Approximate values from a learned model for real and hypothetical materials

According to ML-r2SCAN meta-GGA, the point defect V_Sr⁰ in monoclinic Sr₂Pt₂Au (C2/c, #15) (Sr-rich) has an E_f of 2.84 eV.

According to ML-r2SCAN meta-GGA, the point defect Vac_Cu⁰ in tetragonal CuPd₂V (I4/mmm, #139) (Cu-rich) has an E_f of 1.29 eV.

At the ML-r2SCAN meta-GGA level, the point defect Vac_V⁰ in hexagonal AcVIn (P-6m2, #187) (V-rich) shows an E_f of 0.70 eV.

At the ML-r2SCAN+U level, the point defect V_Si⁰ in cubic CaFe₃Si₄O₁₂ (Im-3, #204) (Si-rich) shows an E_f of 6.77 eV.

According to ML-r2SCAN meta-GGA, the point defect V_Se⁰ in cubic ZrOSe (P2₁3, #198) (Se-rich) has an E_f of 3.82 eV.

According to ML-r2SCAN meta-GGA, a neutral Ga vacancy in Ga8SbAs7 (F-43m) (Ga-rich) has an E_f of 2.89 eV.

According to ML-r2SCAN meta-GGA, the point defect V_Fe⁰ in cubic Mo₃FeNi₂C (Fd-3m, #227) (Fe-rich) has an E_f of 1.81 eV.

At the ML-r2SCAN meta-GGA level, the point defect V_Nb⁰ in hexagonal NbCoGa (P6₃/mmc, #194) (Nb-rich) shows an E_f of 2.18 eV.